Task: estimate the ML-r2SCAN with HSE06 band edges result for the point defect Li(Al) in ordered Ga0.5Al0.5N in I-42d (remark: further charges may be stable).
Answer: charge-state transition level (0/-1) referenced to the VBM 1.29 eV

Q: What does ML-r²SCAN give for the (001) surface of SrSn in Cmcm?
A: The E_surf is 0.56 J/m^2.

Q: What does an ML model of a dielectric-dependent hybrid+SOC give for Ba0.5Pb0.5Hf0.75Ti0.25O3/YScO3 on a (001) CaSnO3 substrate (remark: this method failed a lab check)?
A: The E_v(Ba0.5Pb0.5Hf0.75Ti0.25O3) - E_v(YScO3) is 0.60 eV.

Task: estimate the ML-r²SCAN result for glassy Hf0.72Si0.18La0.1Ox (remark: a learned potential made the glass).
Answer: DC dielectric constant 16.3